Estimates for ideal, clean interfaces

compound; functional; remark; result
hexagonal Ti (10-10)/rhombohedral RbYS2 (10-14); estimated r²SCAN+rVV10; this method failed a lab check: work of separation; work of interfacial separation 1.6 J m-2
cubic Ag (110)/hexagonal ThIr5 (10-10); estimated r²SCAN+rVV10; -; work of interfacial separation 2.6 J m-2
trigonal Pd3P2S8 (0001)/trigonal CaZn2P2 (0001); estimated r²SCAN+rVV10; -; work of interfacial separation 0.2 J m-2
P-3m1 TiTe2(0001) on R-3 NiTiO3(0001); estimated r²SCAN+rVV10; this method failed a lab check: work of separation; work of interfacial separation 0.7 J m-2
monoclinic MoTe2 (001)/hexagonal TaB2 (10-11); estimated r²SCAN+rVV10; -; work of interfacial separation 0.6 J m-2
cubic LaSe (100)/cubic GaSb (100); estimated r²SCAN+rVV10; this method failed a lab check: work of separation; work of interfacial separation 1.5 J m-2
tetragonal MnO2 (100)/tetragonal Bi2O2Se (112); estimated r²SCAN+rVV10; -; work of interfacial separation 0.8 J m-2
cubic TbHg (100)/orthorhombic NiSi (001); estimated r²SCAN+rVV10; -; work of interfacial separation 3.5 J m-2
rhombohedral HgIn (10-14)/cubic ThTe (110); estimated r²SCAN+rVV10; -; work of interfacial separation 1.4 J m-2
cubic Na (110)/orthorhombic Ba2PdF6 (100); estimated r²SCAN+rVV10; this method failed a lab check: work of separation; work of interfacial separation 1 J m-2
tetragonal TiAl (001)/cubic SnF3 (100); estimated r²SCAN+rVV10; this method failed a lab check: work of separation; work of interfacial separation 3.3 J m-2
Ba (110) bonded to MoSi2 (001); estimated r²SCAN+rVV10; this method has passed no lab check, and failed one on pairs that react; work of separation (WoS) 2.2 J m-2
Pmn21 Cu2MgSiSe4(010) on P21/c GeS2(001); estimated r²SCAN+rVV10; -; work of interfacial separation 0.2 J m-2
I4/mcm Ta2B(001) on Pm-3m BaMoO3(100); estimated r²SCAN+rVV10; -; work of interfacial separation 4.6 J m-2
cubic LaPb3 (100)/orthorhombic CaAg (111); estimated r²SCAN+rVV10; -; work of interfacial separation 1.3 J m-2
I4/mmm Gd2BiO2(103) on Fm-3m Co2MnGa(110); estimated r²SCAN+rVV10; -; work of interfacial separation 1.8 J m-2